{"formula": "molybdenum sulfide selenide", "sg": "P-3m1, No. 164", "case": "F-for-S substitution", "xc": "ML-r2SCAN+rVV10 with HSE06 band edges", "remark": "further charges may be stable", "E(+/0) - E_VBM [eV]": 0.46}